* Bi5La3O12 (#2): ML-r2SCAN meta-GGA (remark: without LO-TO splitting) highest Γ-point phonon frequency 622 1/cm
* Cu2CaBaO4 (#123), (102) slab: ML-r2SCAN meta-GGA valence band maximum below the vacuum level 4.14 eV